Approximate values from a learned model for real and hypothetical materials (not calculations)

With ML-r²SCAN, we obtain for TiTa4B6 (Cmmm) a K$_{0}$ of 293 GPa.

Calculations on GeV$_{2}$O$_{7}$ (Pa-3, #205) with ML-r²SCAN yield a K$_{0}$ of 75 GPa.

With ML-r²SCAN+rVV10 with HSE06 band edges, we obtain for the TaSe$_{2}$/ZrSe$_{2}$ monolayer junction (remark: this method failed a lab check) a Schottky barrier height for electrons of 0.64 eV.

With ML-r²SCAN, we obtain for Np$_{2}$BiRb$_{3}$O$_{9}$ (P-3m1, #164) a K$_{0}$ of 109 GPa.